Estimated by a model fitted to DFT

Compound  Theory  Remark  Ideal work of separation [J m⁻²]
BaNbO<sub>3</sub> (100) [Pm-3m]/Ga<sub>2</sub>Te<sub>5</sub> (121) [I4/m] junction  ML-r2SCAN+rVV10  this method failed a lab check: work of separation  1.2
Li (100) [Im-3m]/Ta<sub>5</sub>Si<sub>3</sub> (110) [I4/mcm] junction  ML-r2SCAN+rVV10  -  2.4
Pm-3m NbO(110) on Fm-3m TbTe(100)  ML-r2SCAN+rVV10  -  1.4
Pd<sub>7</sub>Se<sub>4</sub> (010) [P2<sub>1</sub>2<sub>1</sub>2]/CdUO<sub>4</sub> (010) [Cmmm] junction  ML-r2SCAN+rVV10  this method failed a lab check: work of separation  0.9
Pnma Cr3C2(001) on P63/mmc Pt2Si3(10-10)  ML-r2SCAN+rVV10  -  3.4
Hf<sub>3</sub>Si<sub>2</sub> (100) [P4/mbm]/CaBr<sub>2</sub> (100) [Pnnm] junction  ML-r2SCAN+rVV10  this method failed a lab check: work of separation  1
YPt<sub>2</sub> (100) [Fd-3m]/SmRh (100) [Pm-3m] junction  ML-r2SCAN+rVV10  -  3.8
Pt (111) [Fm-3m]/CuAu<sub>3</sub> (100) [Pm-3m] junction  ML-r2SCAN+rVV10  -  3.6
AcOCl (001) [P4/nmm]/Sr<sub>2</sub>TiO<sub>4</sub> (001) [I4/mmm] junction  ML-r2SCAN+rVV10  -  0.2
LuN (100) [Fm-3m]/CaF<sub>2</sub> (111) [Fm-3m] junction  ML-r2SCAN+rVV10  -  0.9
Fe (110) [Im-3m]/SrS<sub>2</sub> (100) [I4/mcm] junction  ML-r2SCAN+rVV10  this method failed a lab check: work of separation  2.1
Zr (0001) on top of RuO<sub>2</sub> (110) (rutile type)  ML-r2SCAN+rVV10  this method has passed no lab check, and failed one on pairs that react  6.3